Surrogate-model predictions for possibly hypothetical materials (not first-principles results):

With ML-DFT (r2SCAN), we obtain for Co3 Ga15 Pd4 Sc19 in P6̄2m a daylight through a 10 nm film of 23 %.
With ML-DFT (r2SCAN), we obtain for Co7 Ni5 in C2/m an interband ε2 (0.5 eV) of 84.
With ML-DFT (r2SCAN), we obtain for ScHfTe2 in P4/mmm a net moment of 0.00 μB per atom.
With ML-DFT (r2SCAN), we obtain for Y2Mn3Si5 in P4/mnc a spin polarisation at Fermi level of -5 %.
Calculations on Ir2 Zr3 in P4/mbm with ML-DFT (r2SCAN) yield an absorption of a small sphere in water (400 to 700 nm) of 13 μm²/μm³.
Calculations on Co(0001) bonded to Ta₂C(011̄2) with ML-r2SCAN+rVV10 (remark: this method failed a lab check) yield a contact angle of 56 degrees.
Calculations on SrCaBeSb2 in Cmc21 with ML-r2SCAN+rVV10 yield a vibrational free energy (600 K) of -169 meV/atom.
With ML-hybrid DFT (HSE06), we obtain for Mo1 O7 Y3 in P2₁2₁2₁ an electronic polarisability of 18 Å³ per formula unit.
With ML-r2SCAN+U+rVV10, we obtain for Ca1 Mn1 O8 P2 in C2/m a distance to the next conduction band of its spin of 0.1 eV.
Calculations on Mg2 Pd1 Zr2 in Cmmm with ML-DFT (r2SCAN) yield a width of hyperbolic range of 0.00 eV.
Calculations on GaPd5Mn4 in P4/mmm with ML-DFT (r2SCAN) yield a rms Fermi velocity of 5.4 ×10⁵ m/s.
Calculations on Cl15 Co2 Cs5 Cu1 Na2 in Immm with ML-r2SCAN+U+rVV10 yield a vibrational free energy (1000 K) of -469 meV/atom.
Calculations on B4 Ca8 Cu3 Pd1 in R3m with ML-r2SCAN+rVV10 yield a resistivity times mean free path of 26 ×10⁻¹⁶ Ω m².
With ML-DFT (r2SCAN), we obtain for Ag2 Pd3 Se6 in C2/m a predicted band gap with spin-orbit coupling of 0.0 eV.
Calculations on Li1 Se2 Ta1 in P6₃/mmc (for T = 300 K) with ML-DFT (r2SCAN) yield a lattice thermal conductivity (c) of 3.2 W/(m K).
Calculations on B2 Ir1 in Fm3̄m with ML-DFT (r2SCAN) yield a cohesive energy of 6.5 eV/atom.
Calculations on Cd2 S4 Tl2 Zn1 in R32 with ML-r2SCAN+D4 yield a net moment of 0.00 μB per atom.
Calculations on Ba1 F10 I1 In1 Sn2 Zn1 in Pmma with ML-DFT (r2SCAN) yield a highest phonon frequency of 513 cm-1.
Calculations on Ba1 Cl36 Fe2 Hg7 Sr7 in P1̄ with ML-r2SCAN+U+rVV10 shifted to the HSE06 gap yield a refractive index at 589 nm of 1.9.
With ML-r2SCAN+rVV10, we obtain for TiN(001) bonded to KCl(001) a spacing of 3.1 Å.
Calculations on Au3 Sb1 Sc6 Sn2 in P3̄1m with ML-DFT (r2SCAN) yield a formation energy with spin-orbit coupling of -0.8 eV/atom.
Calculations on CuBr(110) on Mg₃Sb₂(101̄1) with ML-r2SCAN+rVV10 with HSE06 band edges yield a conduction offset (film less substrate) of 0.5 eV.
With ML-DFT (r2SCAN), we obtain for Ga10 Ir1 La2 in I4/mmm a reflectance (633 nm) of 60 %.
With ML-r2SCAN+U+rVV10, we obtain for Br2 Cl4 Mn1 Tl2 in I4/mmm a distance to the next conduction band of its spin of 0.2 eV.